Estimated by a model fitted to DFT

Task: estimate the ML-r²SCAN+rVV10 result for Pm-3m Ni3Ge(100) on Pm-3m ZrRu(100).
Answer: ideal work of separation (W_sep) 4.86 J/m2

Q: What does ML-r²SCAN+rVV10 give for CoSi(111) [P213] grown on PtTe(0001) [R-3m]?
A: The ideal work of separation (W_sep) is 1.81 J/m2.

Q: What does ML-r²SCAN+rVV10 give for P6/mmm YbSi2(11-20) on P4/mmm BaNb4O6(001)?
A: The ideal work of separation (W_sep) is 1.43 J/m2.

Task: estimate the ML-r²SCAN+rVV10 result for P63/mmc Re(10-10) on P63/mcm Nb5N6(10-10).
Answer: ideal work of separation (W_sep) 3.83 J/m2

Task: estimate the ML-r²SCAN+rVV10 result for CoGa3(111) [P42/mnm] grown on Sb(0001) [R-3m].
Answer: ideal work of separation (W_sep) 0.91 J/m2

Task: estimate the ML-r²SCAN+rVV10 result for NbAu2(10-11) [P6/mmm] grown on RbCl(110) [Fm-3m] (remark: this method failed a lab check: work of separation).
Answer: ideal work of separation (W_sep) 0.68 J/m2

Q: What does ML-r²SCAN+rVV10 give for NbIr(101) [P4/mmm] grown on As2SO6(001) [P21212] (remark: this method failed a lab check: work of separation)?
A: The ideal work of separation (W_sep) is 1.66 J/m2.

Task: estimate the ML-r²SCAN+rVV10 result for the Zr(0001)/Si2N2O(110) interface (remark: this method failed its lab check).
Answer: separation work 2.86 J/m2

Task: estimate the ML-r²SCAN+rVV10 result for TmAu(110) [Pm-3m] grown on Ir2Si(100) [Pnma].
Answer: ideal work of separation (W_sep) 3.83 J/m2

Q: What does ML-r²SCAN+rVV10 give for TaB2(0001) [P6/mmm] grown on BaCO3(001) [Pnma] (remark: this method failed a lab check: work of separation)?
A: The ideal work of separation (W_sep) is 0.38 J/m2.

Task: estimate the ML-r²SCAN+rVV10 result for LaMg3(100) [Fm-3m] grown on Sr2Sn(100) [Pnma] (remark: this method failed a lab check: work of separation).
Answer: ideal work of separation (W_sep) 1.09 J/m2

Q: What does ML-r²SCAN+rVV10 give for Co(0001) [P63/mmc] grown on RbSmS2(10-14) [R-3m] (remark: this method failed a lab check: work of separation)?
A: The ideal work of separation (W_sep) is 1.41 J/m2.

Task: estimate the ML-r²SCAN+rVV10 result for NdGa2(10-12) [P6/mmm] grown on FeSi(100) [P213] (remark: this method failed a lab check: work of separation).
Answer: ideal work of separation (W_sep) 3.24 J/m2

Q: What does ML-r²SCAN+rVV10 give for ZrO2(100) [P42/nmc] grown on CsS(101) [Immm]?
A: The ideal work of separation (W_sep) is 0.92 J/m2.

Q: What does ML-r²SCAN+rVV10 give for TaN(10-10) [P-6m2] grown on V2MoO8(010) [Cmm2] (remark: this method failed a lab check: work of separation)?
A: The ideal work of separation (W_sep) is 1.66 J/m2.

Task: estimate the ML-r²SCAN+rVV10 result for the Ag(001)/Nb-terminated Nb2AlC(0001) interface (remark: this method has passed no lab check, and failed one on pairs that react).
Answer: separation work 3.28 J/m2

Q: What does ML-r²SCAN+rVV10 give for Zr2Ni(101) [I4/mcm] grown on Pd3Te2(110) [Cmcm]?
A: The ideal work of separation (W_sep) is 3.84 J/m2.

Q: What does ML-r²SCAN+rVV10 give for Bi2O2Se(103) [I4/mmm] grown on Cu3TaTe4(110) [P-43m]?
A: The ideal work of separation (W_sep) is 0.6 J/m2.

Task: estimate the ML-r²SCAN+rVV10 result for P21/c TaON(100) on Pna21 CdP2(010).
Answer: ideal work of separation (W_sep) 0.67 J/m2

Task: estimate the ML-r²SCAN+rVV10 result for InAs(110) [F-43m] grown on Mg3P2(110) [Ia-3].
Answer: ideal work of separation (W_sep) 1.49 J/m2

Task: estimate the ML-r²SCAN+rVV10 result for CoAl(110) [Pm-3m] grown on SiGe(110) [F-43m] (remark: this method failed a lab check: work of separation).
Answer: ideal work of separation (W_sep) 3.04 J/m2

Q: What does ML-r²SCAN+rVV10 give for NbRu(101) [P4/mmm] grown on Ti5Si3(10-11) [P63/mcm]?
A: The ideal work of separation (W_sep) is 4.27 J/m2.

Q: What does ML-r²SCAN+rVV10 give for Cu2GeTe3(101) [Imm2] grown on C(110) [Fd-3m] (remark: this method failed a lab check: work of separation)?
A: The ideal work of separation (W_sep) is 2.33 J/m2.

Q: What does ML-r²SCAN+rVV10 give for the Pb(111)/PtCoO2(11−20) interface (remark: this method has passed no lab check, and failed one on pairs that react)?
A: The separation work is 1.66 J/m2.